Estimated by a model fitted to DFT

Task: estimate the surrogate r2SCAN+rVV10 result for P6/mmm MgB2(10-10) on Pm-3m NdCd(100).
Answer: work of separation 3.63 J/m^2